None of the values below was calculated or measured; each is a machine-learned estimate of what the named method would yield. Some random noise has been added.

The estimated r2SCAN data give the work of separation (relaxed separated slabs minus the joined interface, per unit area, with the impurity on its preferred side) for the interface between Be(0001) and B-ended TaB2(0001) (aluminium diboride structure) containing 6.9 atoms/nm² of B (remark: not checked against measurements) as 1.7 J/m².
We report the estimated r2SCAN film-substrate work of separation (including relaxation, with the impurity remaining on the surface where it is more stable) for Ta(110) deposited over a sheet density of 1.4e15 Ti atoms per cm² on SrF2(111) (fluorite structure) (remark: not checked against measurements) as 0.9 J/m2.
If estimated r2SCAN is used for an interface holding S impurities at 7.3e14 cm⁻² between NiAl(110) and WSi2(001) (molybdenum disilicide structure) (remark: not checked against measurements), the resulting relaxed work of separation (cost per unit area of detaching the film, with the impurity on the more favourable face) is 0.59 J/m².
For the interfacial work of separation of Pd(111) on rutile-type RuO2(100) with F at 4.3 atoms per nm² between them (remark: not checked against measurements), estimated r2SCAN yields 1.5 J/m2.
Estimated r2SCAN+rVV10 | Au(111)/rock salt-type TiN(110) with 9.9 Cl atoms per square nanometre between film and substrate (remark: this method has passed no lab check, and failed one on pairs that react) | impurity-modified work of separation | about 1.1 J/m2
Turning to the Sb(0001)/Ta-ended Ta2N(10-11) (ε-Fe2N structure) interface with F at a dose of 8.5e14 cm^-2 (remark: this method has passed no lab check, and failed one on pairs that react), the estimated r2SCAN+rVV10 film-substrate work of separation (including relaxation, with the impurity remaining on the surface where it is more stable) amounts to 0.6 J/m2.
Density functional theory with estimated r2SCAN+rVV10 puts the relaxed work of separation for Ir(111) on rutile-type TiO2(101) with 1.0e15 atoms/cm² of N trapped beneath the film (remark: this method failed a lab check: a work of adhesion's change between two substrates) at 0.2 J/m2.
The estimated r2SCAN prediction for the interfacial work of separation (both surfaces relaxed, impurity retained by the one that binds it more strongly) of the Zn(0001)/AlF3(01-12) (rhombohedral trifluoride structure) interface after the addition of Mn at 2/3 monolayer coverage (remark: not checked against measurements) is 0.3 J/m².
At the estimated r2SCAN+rVV10 level, the separation energy per unit area (after relaxation, impurity kept on the side that minimizes the energy) for the Ru(0001)/Sr-ended orthorhombic perovskite-type SrSnO3(010) junction incorporating S at a coverage of 0.40 ML (remark: this method failed a lab check: a work of adhesion's change between two substrates) is 0.7 J/m2.
The estimated r2SCAN+rVV10 relaxed work of separation for the Au(001)/zircon-type HfSiO4(100) interface with Mg at 10.2 atoms per nm² (remark: this method failed a lab check: a work of adhesion's change between two substrates) is about 1.6 J/m².
The estimated r2SCAN+rVV10 value of the impurity-modified work of separation for the Ir(001)/Ta3N5(011) (pseudobrookite structure) interface with 8.0 atoms/nm² of C (remark: this method failed its lab check) is 1.8 J/m².
We consider fluorite-type CeO2(111) covered first with 5.6 atoms of N per square nanometre and then with In(101) (remark: this method failed a lab check: a work of adhesion's change between two substrates), for which the estimated r2SCAN+rVV10 relaxed separation work is 0.8 J/m².
If you need the relaxed interfacial work of separation for the Rh(111)-on-Ti-ended 312 MAX-type Ti3SiC2(0001) interface carrying 1.2e15 atoms/cm² of H (remark: not checked against measurements), estimated r2SCAN gives 2.41 J/m².
Estimated r2SCAN predicts the impurity-modified work of separation for an overlayer of Ta(110) on Ta2O5(100) (B-type pentoxide structure) with Al at a coverage of 0.60 ML at the buried interface (remark: not checked against measurements) to be about 0.8 J/m2.
